Estimates for ideal, clean interfaces

Calculations on a film of Li(100) [Im-3m] on TiO(001) [C2/m] with estimated r2SCAN+rVV10 yield a work of separation of 2.18 J/m².
With estimated r2SCAN+rVV10, we obtain for Re(0001) on Zr-ended SrZrO3(010) (orthorhombic perovskite structure) (remark: this method failed a lab check: a work of adhesion's change between two substrates) a work of separation of 1.64 J/m².